A fitted model's guesses for possibly hypothetical materials (not first-principles results)

compound, space group, case, theory, result
MoPdSi, Pnma, (013) surface, ML-RPBE, ΔE_O (RPBE) -0.85 eV
ZnCaSe2, "I-42d, #122", (110) surface, ML-RPBE, ΔE_H (RPBE) 1.55 eV
Y2PbTe, "R-3m, #166", (01-12) surface, an ML model of the study of adsorption in HSE06+D4 (starting from r²SCAN's structures), ΔE_ads of F (HSE06-D4) -2.30 eV
Fe4Au, "Fmmm, #69", (001) surface, an ML model of the study of adsorption in HSE06 (starting from r²SCAN's structures), OH adsorption energy (HSE06) -0.42 eV
PtFeW, "Pm, #6", (010) surface, an ML model of the study of adsorption in HSE06 (starting from r²SCAN's structures), COOH adsorption energy (HSE06) -1.67 eV
HfNi3Ge2, "C2/m, #12", (100) surface, ML-RPBE, ΔE_H (RPBE) -0.70 eV
Sb4Mo12Pd3Au3N2, P-3m1, (0001) surface, ML-RPBE, ΔE_C (RPBE) 4.20 eV
Sc5Sn2Bi2, "Cmce, #64", (111) surface, ML-RPBE, ΔE_C (RPBE) 1.90 eV
NiSn2, "Fm-3m, #225", (111) surface, an ML model of the study of adsorption in HSE06+D4 (starting from r²SCAN+rVV10's structures), ΔE_ads of S (HSE06-D4) -0.41 eV
Sm4Zr3Si2Rh3, P6/mmm, (30-31) surface, ML-RPBE, ΔE_H (RPBE) -0.89 eV
ZrTi2Sn, "Cmcm, #63", (021) surface, an ML model of the study of adsorption in HSE06+D4 (starting from r²SCAN's structures), ΔE_ads of H (HSE06-D4) -1.44 eV
Ti5Al2Pt10Rh2Au, P-42m, (001) surface, ML-RPBE, ΔE_H (RPBE) -0.15 eV